Estimates, from a fitted model

ML-estimated energy gap [eV]:
Gd6ZnBiAsO14: 3.95
Sr5In4Te4S7: 2.12
Ca4Rh0.94Mn0.06NbO8: 2.11
Cu0.03Zn0.97Ir2Se4: 0.97
SrDy3Br11: 4.78
Cs0.9Rb0.1PbCO3F: 4.18
In6GeTe10: 0.91
AgSbO2: 2.56
Cr2Sb4Te3As4Se15: 0.69
In2FeO3.8Se0.2 (Fd-3m, #227): 1.90
Ba3IrO7: 0.78
AgPPtS4: 2.04
As0.31P0.69: 0.18
BaAg2SnO4: 2.10
AsBaRbS4: 2.93
Cu6Al4B14O33: 3.52
MnH4C4O6: 3.48
TbAl3P4: 1.63
VO1.6S0.4 (P21/c, #14): 0.62
SrLaErSO7: 6.16
Mn2PBrO4: 5.00
ScTeSbS2: 0.91
SrNa4(BO3)2: 5.09
KBiTeSe: 0.69
Ag0.02Cu1.83Zn0.66Cd0.44SnS4.1: 1.41
YLiS2: 3.60
InSb0.9Al0.1: 0.34
Sn0.34Ge0.66Se: 0.97
P-42c CuAuBr4: 1.41
Na2SrSc4Ge4O16: 4.99
Zn0.59S0.85Ga0.15P0.41: 2.24
CsGeAl3O7: 6.08